Estimates for ideal, clean interfaces

formula, theory, remark, work of separation [J/m²]
cubic TmAu(110)/cubic Sc3InN(110) junction, ML-predicted r²SCAN+rVV10, -, 2.16
cubic Fe(111)/rhombohedral Al2O3(0001) junction, ML-predicted r²SCAN+rVV10, this method failed a lab check: work of separation, 1.56